1. ordered TiAl0.25Ga0.75 (space group No. 123): ML-DFT-r2SCAN bulk modulus 124 GPa
2. rhombohedral Sb(0001)/layered perovskite Ca3Ti2O7(100) interface: ML-r2SCAN+rVV10 with HSE06 band edges (remark: this method failed a lab check) electron barrier 2.29 eV
3. Ac5SiTe4 (space group No. 87), (001) facet: ML-RPBE adsorption energy of O by RPBE -1.69 eV
4. MgCu2/CdS(0001): ML-r2SCAN with HSE06 band edges (remark: this method failed a lab check) electron barrier -0.13 eV